Machine-learning estimates for known or invented materials (not first-principles results):

According to ML-r2SCAN+rVV10, orthorhombic SrSn₂S₃ in Pnma, No. 62 has a phonon free energy at 200 K of -0.7 meV per atom. According to ML-r2SCAN+U, NaWO(As2O7) in P21/c has a phonon free energy at 200 K of 61.4 meV per atom. At the ML-r2SCAN+rVV10 level, cubic BaSrAgAl in F-43m, No. 216 shows a phonon free energy at 200 K of -26.4 meV per atom. At the ML-r2SCAN+rVV10 level, MgSc2S4 in R-3m shows a phonon free energy at 200 K of 29.0 meV per atom. At the ML-r2SCAN+rVV10 level, orthorhombic PoTe₅As₂Pb₃ in Cmc2₁, No. 36 shows a phonon free energy at 200 K of -33.4 meV per atom. According to ML-r2SCAN, orthorhombic Dy₃GaO₆ in Cmc2₁, No. 36 has a phonon free energy at 200 K of 48.6 meV per atom. At the ML-r2SCAN+rVV10 level, monoclinic AlZn₂InTe₄S in Cc, No. 9 shows a phonon free energy at 200 K of -3.5 meV per atom. According to ML-r2SCAN+rVV10, Sc5Tl4S in I4/m has a phonon free energy at 200 K of -5.0 meV per atom. At the ML-r2SCAN+U level, orthorhombic Ca₄Mn₃O₇(BO₃) in Amm2, No. 38 shows a phonon free energy at 200 K of 60.8 meV per atom. At the ML-r2SCAN+U level, trigonal MgCrF₆ in P312, No. 149 shows a phonon free energy at 200 K of 50.7 meV per atom. At the ML-r2SCAN level, orthorhombic Ca₂SnS₃ in Immm, No. 71 shows a phonon free energy at 200 K of 8.3 meV per atom. According to ML-r2SCAN, orthorhombic MnFeCu₂S₄ in Pna2₁, No. 33 has a phonon free energy at 200 K of 17.3 meV per atom. According to ML-r2SCAN+rVV10, cubic K₃OBr in Pm-3m, No. 221 has a phonon free energy at 200 K of -11.6 meV per atom. According to ML-r2SCAN, cubic Li₂HP₃O₉ in F-43m, No. 216 has a phonon free energy at 200 K of 104.6 meV per atom. At the ML-r2SCAN+U level, cubic Cr₃Sb₇O₁₃Br in F-43c, No. 219 shows a phonon free energy at 200 K of 41.6 meV per atom. At the ML-r2SCAN level, Nb2S in Pbcm shows a phonon free energy at 200 K of 24.4 meV per atom. At the ML-r2SCAN+U level, monoclinic CuW₃O₈ in C2/m, No. 12 shows a phonon free energy at 200 K of 55.7 meV per atom. According to ML-r2SCAN+U, triclinic CaZnB₂O₅ in P-1, No. 2 has a phonon free energy at 200 K of 89.9 meV per atom. According to ML-r2SCAN+rVV10, tetragonal Al₂Te₃ in I4₁md, No. 109 has a phonon free energy at 200 K of -1.3 meV per atom. According to ML-r2SCAN, rhombohedral W₂N₃ in R-3c, No. 167 has a phonon free energy at 200 K of 71.2 meV per atom. According to ML-r2SCAN, Ag2CdGeTe4 in Pmn21 has a phonon free energy at 200 K of -23.4 meV per atom. According to ML-r2SCAN, tetragonal RaMo₂PtRh₂O₁₂ in P4/mmm, No. 123 has a phonon free energy at 200 K of 59.6 meV per atom. At the ML-r2SCAN+rVV10 level, monoclinic Ba₂Bi₂O₂Se₃ in Pm, No. 6 shows a phonon free energy at 200 K of -3.8 meV per atom. According to ML-r2SCAN, orthorhombic ZnTi₃ in Pmmn, No. 59 has a phonon free energy at 200 K of 18.1 meV per atom.